In place of calculations or measurements, all entries below give a machine-learned model's estimate of what the named method would yield. Some random noise has been added.

Estimated HSE06 | a single Bi atom replacing O adjacent to an extra Mo atom between lattice sites in α-Al2O3 | neutral-pair binding energy | about 4.75 eV
Property: association energy (energy released on pairing, with all species neutral); system: the B_i defect next to In substituting for Si in SiGe, ordered as zinc blende (the real alloy is random); estimated HSE06 value: about 1.0 eV.
At the estimated HSE06 level, the binding energy (cost of moving the two defects far apart, all species neutral) for a defect pair in Ge with Cu at a site normally held by Ge next to the Fe_i defect is 1.8 eV.
For the binding energy (cost of moving the two defects far apart, all species neutral) of the nearest-neighbour pair of Sb at a site normally held by O and the Cu interstitial in HfSiO4 (I41/amd), estimated HSE06 yields 3.8 eV.
The predicted work of separation after relaxation for the interface between Rh(111) and FeSi-type CoSi(001) containing Ti at an areal density of 4.2 nm^-2 (remark: not checked against measurements), using estimated r2SCAN, is 3.3 J/m².
At the estimated r2SCAN level, the relaxed film-substrate work of separation for an interface holding 0.15 ML of H between CuAu(101) and TiSi2(010) (C49 structure) (remark: not checked against measurements) is 1.9 J/m².
Within the estimated r2SCAN approximation, the segregation energy (energy change on moving the dopant from inside the semiconductor to its most stable interface site) for Ga at a site normally held by Si at the interface of Mo on Si(001) (remark: an idealized interface) takes the value -0.95 eV.
The entry for F occupying one N site with Au occupying one B site as its nearest neighbour in BN (P63/mmc) records the estimated HSE06 complex binding energy (sum of the two neutral formation energies minus that of the neutral pair) as 7.6 eV.
Estimated r2SCAN | the C interstitial at the interface between amorphous Ta0.7La0.3O2.2 and Si(001) (remark: an idealized interface; a learned potential made the glass) | interface segregation energy | -0.9 eV
The value we adopt for the estimated HSE06 pair stabilization energy (energy saved by combining two neutral defects into a neutral complex) of a pair of adjacent defects in Ge comprising Si on the Ge sublattice and the Ca_Ge substitutional defect is 0.1 eV.
